Estimated by a model fitted to DFT

4H-SiC (space group P63mc), Se on C's site next to interstitial vanadium (V, which isn't a vacancy) | estimated HSE06 (remark: shallow levels aren't counted) | trap level E_t − E_v (2+/3+): 1.19 eV
monoclinic HfO2, O_i defect and a single Ni interstitial on neighbouring sites | ML-HSE06 (remark: shallow levels aren't counted) | transition level above valence band (0/-1): 2.89 eV